Estimated by a model fitted to DFT

1. theta-alumina, pair made of a hafnium dopant on an aluminum site and a boron dopant on an aluminum site (Hf_Al–B_Al): ML-HSE06 pairing energy (positive if bound) for B_Al× + Hf_Al× ⇌ (B_Al–Hf_Al)× 0.47 eV
2. β-Ga2O3 [C2/m], Mn on Ga's site next to Se on O's site: ML-HSE06 (remark: shallow levels aren't counted) (+/0) level relative to the valence band maximum 1.73 eV
3. monoclinic HfO2 [P21/c], Fe on Hf's site next to interstitial Li: ML-predicted HSE06 pairing energy (positive if bound) for Fe_Hf′ + Liᵢ• ⇌ (Fe_Hf–Liᵢ)× 0.68 eV
4. wurtzite gallium nitride [P6₃mc, no. 186], pair made of beryllium at an interstitial site and a silicon dopant on a gallium site (Beᵢ–Si_Ga): ML-HSE06 (remark: shallow levels aren't counted) (3+/+) level relative to the valence band maximum 2.81 eV
5. titanium dioxide (TiO₂) [P4₂/mnm, no. 136], interstitial iron diffusion, rutile, charge state +4: estimated HSE06 migration barrier 1.49 eV
6. ordered Hf₀.₅Zr₀.₅O₂ [Pc, no. 7], pair made of interstitial oxygen and a lanthanum dopant on a zirconium site (Oᵢ–La_Zr), alloy with ordered site occupancy: ML-predicted HSE06 pairing energy (positive if bound) for neutral defects 0.8 eV
7. cubic diamond (carbon), pair made of chromium at an interstitial site and a substitutional boron dopant (Crᵢ–B_C): estimated HSE06 pairing energy (positive if bound) for B_C′ + Crᵢ• ⇌ (B_C–Crᵢ)× 1.52 eV
8. zinc telluride (ZnTe) [F4̄3m, no. 216], interstitial carbon diffusion, zinc-blende, charge state +2: ML-predicted r2SCAN migration barrier 0.7 eV